Surrogate-model predictions for known or invented materials (not first-principles results).

With ML-r2SCAN, we obtain for MgAl₂TiO₆ in P6₃mc a predicted band gap of 3.5 eV.
Calculations on RuHf on SiO₂ with ML-r2SCAN (remark: a learned potential made the glass; this method failed a lab check) yield an eWF of 3.8 eV.
Calculations on UPSe in P4/nmm with ML-HSE06 yield a predicted band gap of 0.0 eV.
Calculations on fluorine substituting for sulfur in Cu₂InAlS₄ in I4̄2m with ML-HSE06 (remark: further charges may be stable) yield an ε(0/+) − Ev of 1.1 eV.
With ML-r2SCAN, we obtain for U2Mo2C3 in C2/m an intrinsic resistivity at 300 K of 81 μΩ cm.
With ML-r2SCAN+U, we obtain for the (100) surface of MnSnF4 in C2/c a VBM depth below vacuum of 5.6 eV.
With ML-r2SCAN with HSE06 band edges, we obtain for erbium substituting for barium in BaZn₂Si₂O₇ in Cmcm (growth conditions giving the lowest defect formation energy) (remark: further charges may be stable) a defect formation energy at mid-gap of 1.3 eV.
With ML-r2SCAN, we obtain for Ca₄PtMg₂ in R3̄m a predicted band gap of 0.0 eV.
With ML-r2SCAN, we obtain for SiO₂(NO₂)(NO₃) in R3̄m a static εr of 4.6.
With ML-r2SCAN+rVV10, we obtain for Ge₂CdSnTe₂S₂ in Pc an incompressibility of 29 GPa.
With ML-r2SCAN, we obtain for W3Rh on amorphous ZrO2 (remark: a learned potential made the glass) a work of adhesion Wad for rigid separation of 2.9 J/m^2.
Calculations on Hf₃NbGaMoO₁₄ in P2₁/c with ML-r2SCAN+rVV10 yield a predicted band gap of 2.1 eV.
Calculations on Tl(0001) on K-ended KMgF3(001) (cubic perovskite structure) with ML-r2SCAN+rVV10 with HSE06 band edges yield an n-SBH of 4.6 eV.
Calculations on a (010) slab of Na₃In(PO₄)₂ in P2₁/c with ML-r2SCAN yield a VBM depth below vacuum of 6.1 eV.
Calculations on Sr8RhAl2 in C2/m with ML-r2SCAN yield a Drude plasma energy ħΩ_p of 1.8 eV.
With ML-r2SCAN+rVV10, we obtain for C₁₃H₉AlBCl₆N in P1̄ a predicted band gap of 2.2 eV.